Estimates for ideal, clean interfaces

Compound & Method & Remark & Result \\
\hline
R-3m PdCoO2(0001) on Cmc21 MoP2(111) & estimated r2SCAN+rVV10 & - & work of interfacial separation 4.38 J/m^2 \\
cubic ZrMo2(111)/cubic ScRh3(100) interface & estimated r2SCAN+rVV10 & - & work of interfacial separation 5.62 J/m^2 \\
hexagonal Re(10-10)/tetragonal Pd4S(100) interface & estimated r2SCAN+rVV10 & - & work of interfacial separation 4.27 J/m^2 \\
cubic CuI(110)/cubic CrN(100) interface & estimated r2SCAN+rVV10 & - & work of interfacial separation 0.69 J/m^2 \\
I222 Ag2BaSnSe4(010) on P-421m BaS3(100) & estimated r2SCAN+rVV10 & - & work of interfacial separation 0.49 J/m^2 \\
Pm-3m TiRu(110) on Fm-3m ZrO2(110) & estimated r2SCAN+rVV10 & this method failed a lab check: work of separation & work of interfacial separation 2.37 J/m^2 \\
tetragonal NbGa3(001)/monoclinic NdSe2(100) interface & estimated r2SCAN+rVV10 & this method failed a lab check: work of separation & work of interfacial separation 1.3 J/m^2 \\
orthorhombic Cr3C(010)/orthorhombic Pb2OClF(001) interface & estimated r2SCAN+rVV10 & this method failed a lab check: work of separation & work of interfacial separation 1.68 J/m^2 \\
cubic VIr3(100)/tetragonal KGa3(112) interface & estimated r2SCAN+rVV10 & this method failed a lab check: work of separation & work of interfacial separation 3.65 J/m^2 \\
cubic YPtSb(110)/rhombohedral SrZrN2(10-14) interface & estimated r2SCAN+rVV10 & - & work of interfacial separation 1.09 J/m^2 \\
R-3m B13C2(01-12) on P63mc InN(10-10) & estimated r2SCAN+rVV10 & this method failed a lab check: work of separation & work of interfacial separation 3.14 J/m^2 \\
P-3m1 HfTe2(0001) on P63/mmc ScAl3C3(0001) & estimated r2SCAN+rVV10 & this method failed a lab check: work of separation & work of interfacial separation 1.26 J/m^2 \\
orthorhombic ZrGe2(010)/tetragonal NiSi3P4(100) interface & estimated r2SCAN+rVV10 & this method failed a lab check: work of separation & work of interfacial separation 2.31 J/m^2 \\
orthorhombic ThSe2(101)/tetragonal AgInSe2(110) interface & estimated r2SCAN+rVV10 & - & work of interfacial separation 0.55 J/m^2 \\
Ca(001) on Ga2O3(010) (β-gallia structure) & estimated r2SCAN+rVV10 & this method failed a lab check: a work of adhesion's change between two substrates & work of separation (WoS) 3.06 J/m^2 \\
trigonal Ag2F(01-11)/hexagonal MoSe2(0001) interface & estimated r2SCAN+rVV10 & this method failed a lab check: work of separation & work of interfacial separation 0.72 J/m^2 \\
cubic LaBi(100)/cubic ZrW2(100) interface & estimated r2SCAN+rVV10 & - & work of interfacial separation 2.14 J/m^2 \\
Fd-3m LuRh2(100) on Fm-3m KF(100) & estimated r2SCAN+rVV10 & this method failed a lab check: work of separation & work of interfacial separation 0.98 J/m^2 \\
cubic Mo3Al2C(100)/cubic ZrN(100) interface & estimated r2SCAN+rVV10 & - & work of interfacial separation 2.69 J/m^2 \\
Fm-3m Li3Sb(110) on Pnnm InS(100) & estimated r2SCAN+rVV10 & - & work of interfacial separation 0.77 J/m^2 \\
cubic TbTe(100)/cubic Pb(100) interface & estimated r2SCAN+rVV10 & - & work of interfacial separation 0.74 J/m^2 \\
TiN(001) on TiO2(101) (rutile structure) & estimated r2SCAN+rVV10 & this method failed a lab check: a work of adhesion's change between two substrates & work of separation (WoS) 1.17 J/m^2 \\
Fm-3m DyH2(111) on Pm-3m YB6(111) & estimated r2SCAN+rVV10 & - & work of interfacial separation 1.7 J/m^2 \\
Pt(111)/tungsten carbide-type TaN(10−10) stack & estimated r2SCAN+rVV10 & this method has passed no lab check, and failed one on pairs that react & work of separation (WoS) 2.3 J/m^2 \\
TiSi2(001) [Fddd]/hexagonal NbGe2(0001) interface & estimated r2SCAN+rVV10 & - & work of interfacial separation 4.33 J/m^2 \\
I4/mcm Mo2B(101) on R-3m SrSn2As2(0001) & estimated r2SCAN+rVV10 & - & work of interfacial separation 1.95 J/m^2 \\
orthorhombic AlO2H(100)/orthorhombic AlTaO4(001) interface & estimated r2SCAN+rVV10 & - & work of interfacial separation 2.09 J/m^2 \\
tetragonal YVO4(110)/orthorhombic LaYO3(110) interface & estimated r2SCAN+rVV10 & - & work of interfacial separation 1.4 J/m^2 \\
orthorhombic Nb5B6(010)/tetragonal LuVO4(110) interface & estimated r2SCAN+rVV10 & this method failed a lab check: work of separation & work of interfacial separation 2.24 J/m^2 \\
Cmcm FeAl6(001) on R-3m YOF(0001) & estimated r2SCAN+rVV10 & this method failed a lab check: work of separation & work of interfacial separation 0.66 J/m^2 \\
tetragonal In(001)/orthorhombic V3B4(001) interface & estimated r2SCAN+rVV10 & - & work of interfacial separation 3.1 J/m^2 \\
cubic Si(100)/cubic KMgH3(100) interface & estimated r2SCAN+rVV10 & - & work of interfacial separation 1.28 J/m^2 \\